Machine-learning estimates, not calculations

Within ML-estimated r2SCAN+rVV10, a R-3 NiTiO3(0001)/P4mm PbTiO3(100) junction is found to have a work of separation of 1.7 J/m².
a Pm-3m HfRu(111)/Fd-3m HfMo2(100) junction was studied in ML-estimated r2SCAN+rVV10, where its work of separation equals 5.1 J/m².
a Fm-3m Au(111)/Pm-3m Ti3AlN(100) junction was studied in ML-estimated r2SCAN+rVV10, where its work of separation equals 3 J/m².
P-62m Pd2Si(10-10) on Pnma Nb2C(201) was studied in ML-estimated r2SCAN+rVV10, where its work of separation equals 3.6 J/m².
Within ML-estimated r2SCAN+rVV10, a Pm-3m NiAl(110)/Pm-3m BaSnO3(110) junction (remark: this method failed a lab check: work of separation) is found to have a work of separation of 2 J/m².
a Pnma NiGe(001)/P-1 HfZrO4(101) [baddeleyite (-101)] junction was studied in ML-estimated r2SCAN+rVV10 (remark: this method failed a lab check: work of separation), where its work of separation equals 1.3 J/m².
a P63/mmc Ti2AlC(0001)/P-3m1 Sb2Te(0001) junction was studied in ML-estimated r2SCAN+rVV10, where its work of separation equals 2.3 J/m².
a Pa-3 PdAs2(100)/Pm-3m Ti3AlC(100) junction was studied in ML-estimated r2SCAN+rVV10, where its work of separation equals 3 J/m².
Within ML-estimated r2SCAN+rVV10, an I4/mmm BaO2(001)/Cmcm InPO4(011) junction is found to have a work of separation of 0.6 J/m².
a film of Pt3Sn(111) on wurtzite-structured BeO(10−10) was studied in ML-estimated r2SCAN+rVV10 (remark: this method failed a lab check: a work of adhesion's change between two substrates), where its work of separation equals 0.6 J/m².
a Cmcm ZrSi(001)/I4/mcm Ta5Si3(101) junction was studied in ML-estimated r2SCAN+rVV10, where its work of separation equals 4.5 J/m².
Within ML-estimated r2SCAN+rVV10, a P6/mmm YbSi2(11-20)/Fm-3m Pd(111) junction is found to have a work of separation of 3.9 J/m².
an I4/mcm BaTe2(101)/R-3m Ba2NF(01-12) junction was studied in ML-estimated r2SCAN+rVV10, where its work of separation equals 0.7 J/m².
Within ML-estimated r2SCAN+rVV10, a Fm-3m NbN(100)/Fm-3m DyH2(110) junction is found to have a work of separation of 1.7 J/m².
an Im-3m W(110)/I4/mmm Ba2ZrS4(001) junction was studied in ML-estimated r2SCAN+rVV10 (remark: this method failed a lab check: work of separation), where its work of separation equals 1.6 J/m².
a Fm-3m Co2FeGa(111)/Cmcm YGe(111) junction was studied in ML-estimated r2SCAN+rVV10, where its work of separation equals 3.3 J/m².